Task: estimate the ML-r2SCAN meta-GGA result for monoclinic Au1 O2 Te1 Y4 (space group P2/m, No. 10).
Answer: incompressibility 91 GPa

Task: estimate the ML-r²SCAN+rVV10 result for hexagonal As1 Se3 Ta3 (space group P6₃/m, No. 176).
Answer: incompressibility 95 GPa

Task: estimate the ML-r²SCAN+U result for trigonal In1 Mn2 O6 Rb1 (space group P3̄1m, No. 162).
Answer: incompressibility 68 GPa

Q: What does ML-r2SCAN meta-GGA give for orthorhombic Ba1 O5 Ra1 W1 (space group Pnma, No. 62)?
A: The incompressibility is 89 GPa.

Task: estimate the ML-r2SCAN meta-GGA result for hexagonal B4 Cr1 Os1 (space group P6̄m2, No. 187).
Answer: incompressibility 311 GPa

Task: estimate the ML-r²SCAN+U result for triclinic Ba4 Ca5 Ni5 O20 Ra6 (space group P1̄, No. 2).
Answer: incompressibility 85 GPa

Q: What does ML-DFT-LDA give for cubic Cu1 Mg2 Sc1 (space group Fm3̄m, No. 225)?
A: The incompressibility is 67 GPa.

Q: What does ML-r²SCAN+rVV10 give for monoclinic Bi2 N1 P1 (space group P2, No. 3)?
A: The incompressibility is 33.6 GPa.

Q: What does ML-r2SCAN meta-GGA give for orthorhombic Dy1 Ge2 Ir1 (space group Immm, No. 71)?
A: The incompressibility is 134 GPa.

Q: What does ML-r2SCAN meta-GGA give for Sr3Co2N3 (space group I4/mmm)?
A: The incompressibility is 76 GPa.

Task: estimate the ML-r2SCAN meta-GGA result for RbCu2TaSe4 (space group Ama2).
Answer: incompressibility 21.2 GPa

Q: What does ML-r2SCAN meta-GGA give for La2PtZn2 (space group C2/m)?
A: The incompressibility is 62 GPa.

Q: What does ML-r²SCAN+rVV10 give for triclinic Bi2 Br3 O3 Pr1 (space group P1̄, No. 2)?
A: The incompressibility is 38.4 GPa.

Q: What does ML-r²SCAN+rVV10 give for monoclinic PbZrF₆·4H₂O (space group P2₁/c, No. 14)?
A: The incompressibility is 37.1 GPa.

Task: estimate the ML-r2SCAN meta-GGA result for monoclinic C3 Cr2 P3 Ti4 (space group C2/c, No. 15).
Answer: incompressibility 180 GPa

Task: estimate the ML-r2SCAN meta-GGA result for orthorhombic As4 Ca1 Fe4 K1 (space group Cmmm, No. 65).
Answer: incompressibility 45.8 GPa

Task: estimate the ML-r2SCAN meta-GGA result for ZrCoPtIn (space group F-43m).
Answer: incompressibility 161 GPa

Task: estimate the ML-r2SCAN meta-GGA result for tetragonal Al2 Au5 Mg1 Sn1 (space group I4/mmm, No. 139).
Answer: incompressibility 103 GPa

Task: estimate the ML-r²SCAN+rVV10 result for Pt5Zr4GeS20 (space group C2/m).
Answer: incompressibility 39.4 GPa

Task: estimate the ML-r2SCAN meta-GGA result for orthorhombic Ga7 La1 Ni1 (space group Cmcm, No. 63).
Answer: incompressibility 83 GPa

Task: estimate the ML-r2SCAN meta-GGA result for orthorhombic N4 U1 Zr2 (space group Cmcm, No. 63).
Answer: incompressibility 229 GPa

Task: estimate the ML-r2SCAN meta-GGA result for SrV6O11 (space group P63/mmc).
Answer: incompressibility 200 GPa

Task: estimate the ML-DFT (PBEsol) result for hexagonal Pb3 Sc5 (space group P6₃/mcm, No. 193).
Answer: incompressibility 73 GPa

Q: What does ML-r2SCAN meta-GGA give for orthorhombic Ca2 Hg5 P3 (space group Cmmm, No. 65)?
A: The incompressibility is 51.8 GPa.

Q: What does ML-r²SCAN+rVV10 give for monoclinic Au1 Pd2 Sr6 (space group C2/m, No. 12)?
A: The incompressibility is 21.7 GPa.

Q: What does ML-r2SCAN meta-GGA give for orthorhombic B6 Ca1 Co1 Fe1 (space group Imm2, No. 44)?
A: The incompressibility is 206 GPa.

Task: estimate the ML-r2SCAN meta-GGA result for tetragonal As1 Nb4 Se3 (space group P4̄2m, No. 111).
Answer: incompressibility 91 GPa

Task: estimate the ML-r2SCAN meta-GGA result for tetragonal Ga1 Tb5 Zn4 (space group P4/mmm, No. 123).
Answer: incompressibility 66 GPa

Task: estimate the ML-r2SCAN meta-GGA result for orthorhombic Ba8 Pt8 Sn1 (space group Cmmm, No. 65).
Answer: incompressibility 49.1 GPa

Task: estimate the ML-r2SCAN meta-GGA result for rhombohedral Ca1 Mn2 O6 Zr1 (space group R3, No. 146).
Answer: incompressibility 158 GPa

Q: What does ML-r2SCAN meta-GGA give for trigonal Ac1 As2 Cs3 O8 (space group P3̄m1, No. 164)?
A: The incompressibility is 40.9 GPa.

Task: estimate the ML-r2SCAN meta-GGA result for monoclinic B5 Cs1 K2 Mg6 O15 (space group C2, No. 5).
Answer: incompressibility 55 GPa